Estimates for ideal, clean interfaces

Compound  Functional  Remark  Work of separation [J/m²]
cubic V<sub>3</sub>Sb(100) on a cubic GaP(100) substrate  ML-r²SCAN+rVV10  this method failed a lab check: work of separation  3.2
orthorhombic PtO<sub>2</sub>(110) on a cubic SnF<sub>3</sub>(100) substrate  ML-r²SCAN+rVV10  -  0.9
Ru(0001) on top of Ta-terminated aluminium diboride-structured TaB<sub>2</sub>(0001)  ML-r²SCAN+rVV10  this method has passed no lab check, and failed one on pairs that react  6.1
P42/mnm IrO2(110) on Fm-3m Ac(100)  ML-r²SCAN+rVV10  -  4.4